Estimates, from a fitted model

For each compound: ML-estimated highest optical phonon frequency [cm⁻¹]; ML-estimated Young's modulus E [GPa]; ML-estimated characteristic Debye temperature [K]
H2Ni | 1176, 160, 590
Na4Ce2Ge2Zn2O11 | 790, 100, 390
Y3Au5S12 | 402, 51, 200
Rb3Bi2H2Br9Cl2 | 794, 16, 120
NiPd0.96Pt0.04O3 | 632, 200, 460
Ag2CsAlF6 | 615, 57, 260
Ba3Cr2SeO9 | 793, 130, 390
CaMnO2 | 479, 160, 550